| formula | space group | functional | remark | result |
|---|---|---|---|---|
| Ca8Co15InO32 (calcium cobalt indium oxide) | #166 | ML-PBE0 | - | formation energy -1.9 eV/atom |
| MnBi2Ag2O4Se2 | #139 | ML-r2SCAN+rVV10 | - | estimated band gap 0.0 eV |
| Pd(111) on top of V-terminated VB2(0001) | - | ML-r2SCAN+rVV10 | this method failed a lab check | work of separation 5.4 J/m² |
| Li18CaTi2SnO18 | P-1 | ML-r2SCAN meta-GGA | without LO-TO splitting | highest zone-center phonon 794 cm-1 |